ML-r²SCAN+rVV10 gives monoclinic C4H12Cl3CuN2 in C2/c, #15 an average electron effective mass of 1.15 m_e.